Estimates from a network trained on simulations for real and hypothetical materials (not calculations)

[ML-r2SCAN] ThO2 [P3221]: density = 9.9 g/cm³
[ML-r2SCAN+rVV10] GdRbCs₂Cl₆ [P1̄, no. 2]: density = 3.36 g/cm³
[ML-r2SCAN] Na₂Sr₃GeP₄O₁₆ [P3̄, no. 147]: density = 3.85 g/cm³
[ML-r2SCAN] CdZnGeS₅ [I4̄, no. 82]: density = 3.68 g/cm³
[ML-r2SCAN+U] W₁₅LuO₄₈ [P1, no. 1]: density = 6.84 g/cm³
[ML-PBEsol] WAl₃Zr₄C₇ [P3̄m1, no. 164]: density = 6.62 g/cm³
[ML-r2SCAN] TaAl₃O₆ [P2₁/m, no. 11]: density = 5.96 g/cm³
[ML-r2SCAN+rVV10] Nb₈PtS₂₀ [P6̄m2, no. 187]: density = 4.54 g/cm³
[ML-r2SCAN] NiMnGeO₄ [Imma, no. 74]: density = 5.64 g/cm³
[ML-r2SCAN] Sc₄AlN₄ [P6̄m2, no. 187]: density = 3.95 g/cm³
[ML-r2SCAN+rVV10] RbTl₂AsCl₆ [Fm3̄m, no. 225]: density = 4.12 g/cm³
[ML-r2SCAN] Zn₂Au₅Li [Pbam, no. 55]: density = 14.6 g/cm³
[ML-r2SCAN+D4] BiSb [R3m, no. 160]: density = 8.33 g/cm³
[ML-HSE06+D3] GaTlMnNaPo₄ [I4̄, no. 82]: density = 7.49 g/cm³
[ML-r2SCAN+rVV10] MnHfN₂ [R3̄m, no. 166]: density = 9.7 g/cm³
[ML-optB86b-vdW] ThSe₂ [P3̄m1, no. 164]: density = 6.41 g/cm³